Neural-network predictions for known or invented materials:

[ML-r²SCAN+rVV10 shifted to the HSE06 gap] KAgIn₂Te₄ in I4̄: ordinary refractive index at 589 nm = 3.3
[ML-r²SCAN shifted to the HSE06 gap] AgLiIrF₆ in P3̄1c: ordinary refractive index at 589 nm = 1.8
[ML-r²SCAN shifted to the HSE06 gap] BiCa₂AlO₆ in R3: ordinary refractive index at 589 nm = 2.1
[ML-r²SCAN shifted to the HSE06 gap] SrPtTeO6 in P312: ordinary refractive index at 589 nm = 2.1
[ML-r²SCAN shifted to the HSE06 gap] K3O(PO2) in I4cm: ordinary refractive index at 589 nm = 1.7
[ML-r²SCAN shifted to the HSE06 gap+SOC] Pa2O4S in R-3m: ordinary refractive index at 589 nm = 3.3
[ML-r²SCAN+rVV10 shifted to the HSE06 gap] Cs12MnCuTe4S4 in P63mc: ordinary refractive index at 589 nm = 2.2
[ML-r²SCAN shifted to the HSE06 gap] Tl₂RhIO₆ in R3̄: ordinary refractive index at 589 nm = 2.7